Estimates, from a fitted model

For each compound: ML-estimated bulk modulus [GPa]; ML-estimated volume per atom [Å³]; ML-estimated heat of formation [eV/atom]; ML-estimated thermal conductivity [W/(m K)]; ML-estimated modulus of rigidity [GPa]
Co4RbSb12 is 85 23.5 -0.16 2.9 50
Mg0.45Ni0.55O is 175 9.22 -2.10 19 110
AlAu2Co is 171 14.58 -0.25 28 56
Ni0.96Pd0.04 is 186 11.10 -0.02 150 80
Er2Si4O6Bi is 95 15.52 -2.47 4.0 49
HPt is 215 8.83 0.09 45 51
Co4CuP4Sr is 124 13.98 -0.66 15 73
CePd2.1Cu0.9Ge0.35 is 107 17.82 -0.70 12 34
Sb3Te4 (R-3m, rhombohedral) is 36.0 31.9 -0.12 3.2 18
SmGdSe3 is 69 25.7 -2.11 1.1 32
Ba2Cu2MnO2S2 is 73 17.56 -1.77 1.6 39
Al2BaDy2O7 is 162 12.15 -3.66 2.9 100
Ba2Bi4Se9Sn is 37.1 29.7 -0.83 0.42 18
Br2CoO6 is 23.9 14.70 -0.27 2.5 15
BiS is 40.1 26.7 -0.30 0.9 18
N3Ti5Zn2 is 180 12.21 -1.27 16 110
RhSi4 is 146 15.06 -0.31 12 80
O2SrTe is 61 18.19 -2.11 2.7 30
VBO4 is 34.4 11.98 -2.42 11 31
CoGe3Yb is 94 17.45 -0.50 16 43
CuMn2Te3 is 41.2 26.1 -0.40 4.2 16
YbSi2 is 84 18.34 -0.55 21 50
P5Ta3 is 181 15.90 -0.80 10 110
CaCu3Si4O12 is 146 10.65 -2.51 3.9 73
LaMnNbTi is 73 20.5 -0.01 6.2 25
Sn0.1Pb0.9 is 41.3 30.2 -0.03 17 11
Ca4Ge2O7(OH)2 is 73 12.92 -2.59 3.4 36
BrFe is 22.1 22.2 -0.57 3.0 11
CoGaO2 is 188 10.37 -1.69 15 79
Ca(FeAl3)4 is 107 15.30 -0.29 11 70
Li0.54Ca0.22Mg0.46Se0.78Si2O6 is 78 12.13 -2.60 2.1 45
Au21Sn4Sr12 is 59 24.7 -0.67 16 22